{"compound": "Sr2SeF2", "space_group": "P-3m1", "method": "ML-r²SCAN", "valence-band separation E_v1 − E_v2 [eV]": 0.002}
{"compound": "KGaSi4O10", "space_group": "P2_12_12", "method": "ML-r²SCAN+U", "average volume per atom [Å³ per atom]": 14.5}
{"compound": "MgNbGa2", "space_group": "P4/mmm", "method": "ML-r²SCAN", "Pugh ratio (K/G)": 1.65}
{"compound": "Sc2AlCu2Ge3Pd2", "space_group": "P-4m2", "method": "ML-r²SCAN", "absorption cross section per particle volume (C_abs/V) for a small sphere immersed in water, 400 to 700 nm [μm²/μm³]": 15.4}
{"compound": "La2O2Te(102) [I4/mmm]/Te(10-10) [P3_121] interface", "method": "ML-r²SCAN+rVV10 with HSE06 band edges", "E_c(film) - E_c(substrate) [eV]": 2.16}
{"compound": "TaFeRuIn", "space_group": "F-43m", "method": "ML-r²SCAN", "Poisson coefficient": 0.277}
{"compound": "Pd2Cu3V", "space_group": "P4/mmm", "method": "ML-r²SCAN", "imaginary part of the dielectric function at 633 nm": 25.2}
{"compound": "NiGa4Ag3", "space_group": "P4/mmm", "method": "ML-r²SCAN", "current spin polarization [%]": 20}
{"compound": "Y4IrCd3", "space_group": "P4/mmm", "method": "ML-r²SCAN", "interband contribution to ε_2 at 0.75 eV": 27.4}
{"compound": "Cs2Ag2TiTe4", "space_group": "C222", "system": "Va_Te⁰ defect", "method": "ML-r²SCAN+rVV10", "change in total cell magnetization due to one vacancy [μB]": -0.001}
{"compound": "Sc6Ge2SbPo3", "space_group": "C2/m", "method": "ML-r²SCAN", "interband contribution to ε_2 at 1 eV": 9.2}
{"compound": "KSc(SO4)2", "space_group": "P-3m1", "method": "ML-r²SCAN with spin–orbit coupling", "spin-splitting strength α in the conduction band [eV Å]": 0.0000}